Rough figures, taken from calculations and perturbed at random

zinc-blende ZnSe (F-43m), Li on Zn's site next to a vacancy of Se by approximate HSE => association energy (neutral pair from neutral constituents, energy cost of separating the pair) 1.15 eV
cuprite (Cu<sub>2</sub>O), pair made of N substituting for O and N substituting for O (N<sub>O</sub>–N<sub>O</sub>) by approximate HSE => association energy ((N<sub>O</sub>–N<sub>O</sub>)′′ from N<sub>O</sub>′ + N<sub>O</sub>′, energy cost of separating the pair) -0.38 eV
C54 TiSi<sub>2</sub> (Fddd, #70), diffusion of the Ge<sub>Si</sub>-V<sub>Si</sub> complex by approximate r²SCAN => [3 -1 0] migration barrier 0.73 eV
bixbyite In2O3 (Ia-3), N on O's site next to Ti on In's site by approximate HSE => E(0/2+) - E<sub>VBM</sub> 1.55 eV
m-HfO<sub>2</sub>, pair made of Si substituting for Hf and Ta substituting for Hf (Si<sub>Hf</sub>–Ta<sub>Hf</sub>) by approximate HSE (remark: some electrons of Si_Hf–Ta_Hf(-2) may be the host's own; some electrons of Si_Hf(-2) may be the host's own) => association energy ((Si<sub>Hf</sub>–Ta<sub>Hf</sub>)′′ from Si<sub>Hf</sub>′′ + Ta<sub>Hf</sub><sup>×</sup>, energy cost of separating the pair) 0.05 eV
CuAu-I ordered In<sub>0.5</sub>Ga<sub>0.5</sub>As (P-4m2, #115), pair made of Zn substituting for Ga and a vacancy on the In sublattice (Zn<sub>Ga</sub>–V<sub>In</sub>), modeled as an ordered alloy by approximate HSE (remark: Zn_Ga–v_In(0) can rearrange into a lower defect; the host may rearrange around Zn_Ga–v_In(0); the host may rearrange around Zn_Ga–v_In(-2); at or just beyond a band edge in HSE06) => E(2-/0) - E<sub>VBM</sub> 0.33 eV
bcc W (Im-3m, #229), diffusion of the Cr<sub>W</sub>-V<sub>W</sub> complex by approximate r²SCAN (remark: The final single points moved r2SCAN's barrier by +0.25 eV, so it depends on the k-points, or on which electronic state a run finds) => 3D migration barrier 1.66 eV
3C-SiC (F-43m, #216), Co<sub>i</sub> migration, neutral charge state, unpaired electrons: 1 by approximate r²SCAN => 3D migration barrier 2.61 eV
α-GaN, pair made of Fe substituting for Ga and O substituting for N (Fe<sub>Ga</sub>–O<sub>N</sub>) by approximate HSE => association energy (Fermi energy at the valence band edge, energy cost of separating the pair) 0.05 eV
hexagonal La<sub>2</sub>O<sub>3</sub> (P-3m1, #164), pair made of Ge substituting for La and Ge substituting for La (Ge<sub>La</sub>–Ge<sub>La</sub>) by approximate HSE => association energy ((Ge<sub>La</sub>–Ge<sub>La</sub>)<sup>••</sup> from Ge<sub>La</sub><sup>•</sup> + Ge<sub>La</sub><sup>•</sup>, energy cost of separating the pair) -0.2 eV
HfZrO4 (Pc), Si on Hf's site, an ordered alloy by approximate HSE => E(-/0) - E<sub>VBM</sub> 5.36 eV
rhombohedral LaAlO<sub>3</sub> (R-3c, #167), interstitial vanadium diffusion, 2+ charge state, unpaired electrons: 3 by approximate HSE => [1 2 -1] migration barrier 0.32 eV
cubic Y2O3 (Ia-3), Al on Y's site next to Si on Y's site by approximate HSE (remark: the host may rearrange around Al_Y–Si_Y(+3)) => association energy ((Al<sub>Y</sub>–Si<sub>Y</sub>)<sup>•••</sup> from Al<sub>Y</sub><sup>•</sup> + Si<sub>Y</sub><sup>••</sup>, energy cost of separating the pair) 0.66 eV
alpha-quartz SiO<sub>2</sub>, pair made of C substituting for Si and interstitial Cu (C<sub>Si</sub>–Cu<sub>i</sub>) by approximate HSE (remark: C_Si–Cu_i(-3) can rearrange into a lower defect; the host may rearrange around C_Si–Cu_i(-3); some electrons of C_Si–Cu_i(-3) may be the host's own; C_Si–Cu_i(-3) may not be converged; C_Si–Cu_i can rearrange into a lower defect; some electrons of C_Si(-2) may be the host's own; the host may rearrange around C_Si(-2); the host may rearrange around Cu_i(-1)) => association energy ((C<sub>Si</sub>–Cu<sub>i</sub>)′′′ from C<sub>Si</sub>′′ + Cu<sub>i</sub>′, energy cost of separating the pair) 2.08 eV
baddeleyite (ZrO<sub>2</sub>), pair made of Mg substituting for Zr and Si substituting for Zr (Mg<sub>Zr</sub>–Si<sub>Zr</sub>) by approximate HSE (remark: the host may rearrange around Mg_Zr–Si_Zr(+1); a lower state of Mg_Zr–Si_Zr(+1) may be missing; the host may rearrange around Mg_Zr–Si_Zr(0)) => E(0/+) - E<sub>VBM</sub> 0.63 eV
hafnon (HfSiO<sub>4</sub>), pair made of Al substituting for Si and a Si-on-Hf antisite (Al<sub>Si</sub>–Si<sub>Hf</sub>) by approximate HSE (remark: Al_Si–Si_Hf(+1) can rearrange into a lower defect; Al_Si–Si_Hf can rearrange into a lower defect; the host may rearrange around Al_Si–Si_Hf(+1)) => E(0/+) - E<sub>VBM</sub> 0.18 eV
diamond-cubic Si (Fd-3m, #227), interstitial vanadium diffusion, neutral charge state, unpaired electrons: 1 by approximate HSE (remark: If the spin changes on the way, to 5 unpaired electrons, the barrier in r2SCAN could be as low as 1.18 eV; In HSE06 the form with 5 unpaired electrons is 0.09 eV lower, and its own barrier is 1.00 eV; If the spin changes on the way, to 3 unpaired electrons, the barrier in r2SCAN could be as low as 1.38 eV; If the spin changes on the way, to 3 unpaired electrons, the barrier in HSE06 could be as low as 1.12 eV) => 3D migration barrier 1.28 eV
MgO (Fm-3m), Pd migration by the interstitial mechanism, rock-salt, charge +2 by approximate HSE => 3D migration barrier 1.7 eV
rutile SnO2 (P42/mnm), In on Sn's site next to In on Sn's site by approximate HSE => association energy ((In<sub>Sn</sub>–In<sub>Sn</sub>)<sup>•</sup> from In<sub>Sn</sub><sup>×</sup> + In<sub>Sn</sub><sup>•</sup>, energy cost of separating the pair) 0.19 eV
alpha-quartz GeO<sub>2</sub>, pair made of N substituting for O and Y substituting for Ge (N<sub>O</sub>–Y<sub>Ge</sub>) by approximate HSE (remark: N_O–Y_Ge can rearrange into a lower defect) => E(-/0) - E<sub>VBM</sub> 4.44 eV
α-Al<sub>2</sub>O<sub>3</sub> (R-3c, #167), pair made of Ca substituting for Al and N substituting for O (Ca<sub>Al</sub>–N<sub>O</sub>) by approximate HSE (remark: Ca_Al–N_O(+4) can rearrange into a lower defect; Ca_Al–N_O(+4) may not be converged; the host may rearrange around Ca_Al–N_O(+4)) => association energy ((Ca<sub>Al</sub>–N<sub>O</sub>)<sup>••••</sup> from Ca<sub>Al</sub><sup>•</sup> + N<sub>O</sub><sup>•••</sup>, energy cost of separating the pair) 2.51 eV
WS2 (P63/mmc), Al migration by the interstitial mechanism, bulk 2H, charge +1 by approximate r²SCAN (remark: r2SCAN's barrier changed by -0.12 eV from the smaller supercell to the larger, so it may not be converged in the cell's size) => E<sub>mig</sub> within the (0 0 1) plane 2.16 eV
zincblende BAs (F-43m, #216), Pt<sub>i</sub> migration, neutral charge state by approximate r²SCAN => 3D migration barrier 1.15 eV
zincblende AlAs (F-43m, #216), Au<sub>i</sub> migration, 1- charge state by approximate r²SCAN => 3D migration barrier 0.78 eV